ML-HSE06 gives AmGeBr3F3 (C2/c, No. 15) a high-frequency dielectric constant of 3.3.

ML-r²SCAN+rVV10 predicts that cesium sodium aluminum antimonide (Cs2NaAlSb2) (Ibam, No. 72) has a conduction-band effective mass of 0.6 m_e.

ML-r²SCAN+rVV10 predicts that the Au-In compound Au3In (P6_3/mmc, No. 194) has an ωp of 8.0 eV.

ML-r²SCAN predicts that tantalum aluminum chromium carbide (Ta4Al3Cr2C3) (P-31m, No. 162) (remark: without LO-TO splitting) has a top zone-centre optical mode of 709 cm^-1.

ML-r²SCAN and HSE06 gives Sn2Ca6GeSe12 (P2, No. 3) a static εr of 14.

ML-r²SCAN with HSE06 band edges gives substitutional N on the O site in lanthanum calcium oxoborate (Ca4LaO(BO3)3) (Cm, No. 8) (remark: further charges may be stable) a transition level ε(-/0) measured from the VBM of 2.6 eV.

ML-r²SCAN predicts that amorphous silicon aluminum oxynitride (Al/(Si+Al) = 0.44, N/(N+O) = 0.2) (remark: a learned potential made the glass) has an estimated E_gap (incl. tail states) of 3.7 eV.

ML-DD-RSH-CAM predicts that substitutional N on the O site in double perovskite PtMgLa2O6 (remark: further charges may be stable) has a transition level ε(-/0) measured from the VBM of 2.6 eV.

ML-DD-RSH-CAM with spin-orbit coupling gives Be2ZnSi3N6 (C222, No. 21) an estimated Eg of 5.9 eV.

ML-r²SCAN+rVV10 predicts that the WSi2 (110)–MoSSe monolayer (Se side down) interface has an unrelaxed W_sep of 0.8 J m-2.

ML-r²SCAN gives the Al host with Sn solute at T = 450 K a free energy of grain boundary segregation of -0.7 eV.

ML-r²SCAN with HSE06 band edges gives HfMo2 on top of 4H-SiC (0001) (remark: this method failed a lab check) a ΦBn of 1.1 eV.

ML-r²SCAN predicts that silver pyrotungstate (Ag2W2O7) (Cmc2_1, No. 36) has a static εr of 55.

ML-r²SCAN+rVV10 predicts that a neutral Ga monovacancy in indium gallium antimonide (InGa3Sb4) (P-43m, No. 215) (under gallium-rich conditions) has a defect formation energy of 2.0 eV.

ML-r²SCAN predicts that the Tl3Au/a-HfSiO4 interface (remark: a learned potential made the glass) has a rigid work of separation of 0.3 J m-2.

ML-r²SCAN+rVV10 predicts that C6H18Br4P2Re (P21/c) has a hole effective mass mp* of 18 m_e.